# Values estimated by a neural network for possibly hypothetical materials (not simulated directly)

Calculations on ScAl3C3 (space group R3m) with ML-r2SCAN yield a hole eff. mass of 0.51 mₑ.

Calculations on triclinic As2Be10ClCuH8S (space group P-1, No. 2) with ML-r²SCAN+rVV10 yield a hole eff. mass of 1.87 mₑ.

With ML-r²SCAN+rVV10, we obtain for orthorhombic NiRb2S4Ta (space group Fddd, No. 70) a hole eff. mass of 10.7 mₑ.

With ML-r2SCAN, we obtain for La2Sc2Ge3B2Se3O12 (space group Cm) a hole eff. mass of 1.35 mₑ.

Calculations on tetragonal GaGe2LiN4 (space group I-4, No. 82) with ML-r2SCAN yield a hole eff. mass of 1.21 mₑ.

With ML-r2SCAN, we obtain for CsRe2Ag2BO10 (space group P4mm) a hole eff. mass of 6.4 mₑ.

With ML-r²SCAN+rVV10, we obtain for orthorhombic C4H4Br2S2 (space group Pbca, No. 61) a hole eff. mass of 3.8 mₑ.

With ML-r2SCAN, we obtain for monoclinic HfPb2S6Th (space group P21/c, No. 14) a hole eff. mass of 0.94 mₑ.

Calculations on monoclinic BBaFO4Si (space group Cc, No. 9) with ML-r2SCAN yield a hole eff. mass of 7.8 mₑ.

With ML-r²SCAN+rVV10, we obtain for monoclinic C4H3KN2O4 (space group C2/c, No. 15) a hole eff. mass of 11.3 mₑ.

Calculations on Ce3Hf6ThPbN14 (space group Pma2) with ML-r²SCAN+rVV10 yield a hole eff. mass of 0.99 mₑ.

Calculations on cubic Mg3NP (space group Pm-3m, No. 221) with ML-r2SCAN yield a hole eff. mass of 0.59 mₑ.

Calculations on orthorhombic CsH6C11I4Br (space group Aea2, No. 41) with ML-r²SCAN+rVV10 yield a hole eff. mass of 1.58 mₑ.

With ML-r²SCAN+rVV10, we obtain for triclinic H16Mn2N14O7 (space group P-1, No. 2) a hole eff. mass of 10.6 mₑ.

Calculations on monoclinic BiGa2S6Y (space group C2/c, No. 15) with ML-r2SCAN yield a hole eff. mass of 1.25 mₑ.

Calculations on tetragonal As2S6Th (space group P42/m, No. 84) with ML-r²SCAN+rVV10 yield a hole eff. mass of 1.86 mₑ.

With ML-r²SCAN+U+rVV10, we obtain for monoclinic Ag2Br4Ca3Cl6V (space group P21/m, No. 11) a hole eff. mass of 13.6 mₑ.

Calculations on triclinic C14H19CrNO2S2 (space group P-1, No. 2) with ML-r²SCAN+rVV10 yield a hole eff. mass of 24.1 mₑ.

Calculations on trigonal Cs2GdO8RbTa2 (space group P-3m1, No. 164) with ML-r2SCAN yield a hole eff. mass of 5.8 mₑ.

Calculations on trigonal Cd2F9MnRb3 (space group P-3m1, No. 164) with ML-r²SCAN+U yield a hole eff. mass of 2.63 mₑ.

With ML-r²SCAN+U, we obtain for cubic Cu3Fe2O6 (space group Im-3m, No. 229) a hole eff. mass of 2.49 mₑ.

Calculations on Na7O2(PO4) (space group P213) with ML-r2SCAN yield a hole eff. mass of 36 mₑ.

With ML-r2SCAN, we obtain for triclinic CrF12Ga2GdNi2 (space group P-1, No. 2) a hole eff. mass of 14.6 mₑ.

Calculations on orthorhombic BrCl4F2O2Ta (space group Pmn21, No. 31) with ML-r²SCAN+rVV10 yield a hole eff. mass of 6.3 mₑ.